Surrogate-model predictions

## cubic indium(III) oxide, nitrogen-on-oxygen substitution neighboring a silicon-on-oxygen substitution
ML-HSE06 results
binding energy (N_{O}¹⁺ + Si_{O}⁴⁺ -> (N_{O}–Si_{O})⁵⁺, positive means attraction): 2.77 eV

## α-Al2O3 in R-3c, Ga on Al's site next to Te on O's site
surrogate HSE06 results
binding energy (Ga_{Al}⁰ + Te_{O}³⁺ -> (Ga_{Al}–Te_{O})³⁺, positive means attraction): 0.5 eV